Estimates, from a fitted model

# ML-estimated formation enthalpy per atom [eV/atom]; ML-estimated bulk modulus [GPa]; ML-estimated room-temperature thermal conductivity [W/(m K)]; ML-estimated Debye temperature θ_D [kelvin]
Ce₅As₃ (P6₃/mcm, no. 193) | -1.2 61 1.67 221
Ni₂Rh | -0.01 210 88 445
H₂Si₂O₅ (Ccc2, no. 37) | -2.4 35.2 4.04 507
CsZnF₃ | -2.9 43.3 2.01 272
LaZnPS | -1.5 72 1.92 327
Li₂N₂ | -0.33 47.1 26.5 576
ErLi2 | 0.02 22.6 22.0 195
KS2 (Pnnm) | -0.80 15.8 1.25 218
Ca2Ge3O8 | -2.5 151 5.7 559
HoInO₃ | -2.9 167 9.5 407
Y₈Al₃N₁₁ | -1.7 153 4.00 538
YBrO | -3.3 42.9 3.88 261
NbAl₁.₈₄Cu₀.₁₆ (P6₃/mmc, no. 194) | -0.43 144 12.8 506
Cu1.02Rh1.98O4 | -0.9 157 6.9 337
Cl2O5 (P21/c) | -0.03 11.2 2.20 210
Nb6O13 | -2.8 227 2.72 586
In₂FeP₃ | -0.30 74 5.3 300
Nb₂Sb (P3̄1m, no. 162) | -0.33 149 9.0 301
FeCuF₄ | -2.2 65 2.84 351
Co₅Cl₆ (I4₁/a, no. 88) | -0.78 26.0 1.98 211
Ca₈Ga | -0.17 20.5 23.8 230
BaTi₆ | 0.05 62 4.69 279
InLi₃ | -0.24 25.7 42.7 262
BaSb₂F₁₂ | -2.8 22.0 1.37 233
Sc₁₁Mn₄ | -0.13 69 3.52 343
Al₂PdCo | -0.70 170 35.0 449
Ni₃SO₆ | -1.4 117 5.4 513
Ag₈Ge | 0.02 98 61 203
Cu2SiS4 | -0.52 66 1.87 304
FeAlS₃ | -1.0 47.6 3.15 323
Li₅InS₃Cl₂ | -1.6 32.9 1.71 331
Be4OF6 | -3.5 55 7.2 585